Machine-learning estimates (not first-principles results)

ScMnRh2 [P4/mmm] by ML-DFT-r2SCAN => transverse contraction ratio 0.30
tetragonal Ru₅RhAg₄ [P4/mmm, no. 123] by ML-DFT-r2SCAN => CIELAB lightness L* 88
monoclinic Ag₈In₂Al [C2/m, no. 12] by ML-DFT-r2SCAN => R at λ = 650 nm 76 %
monoclinic Sc₃Au₂B₄ [C2/m, no. 12] by ML-DFT-r2SCAN => DOS at the Fermi level (SOC included) 0.39 per eV per atom